formula  symmetry  theory  plasma frequency [eV]
GdB6  Pm-3m  ML-r²SCAN  5.03
Sr2Mg  Im-3  ML-r²SCAN  2.71
Sr9Mg3AlPd2  P4/mmm  ML-r²SCAN  2.50
Ge6GaSn  #2  ML-r²SCAN  2.49
Sc4NiAu2Pt2  C2/m  ML-r²SCAN  3.67
Y2Ti12Ge7  #18  ML-r²SCAN  1.58
AcSc3Ni8  #156  ML-r²SCAN  2.35
Ti3NiIr2Al3  P-62m  ML-r²SCAN  1.83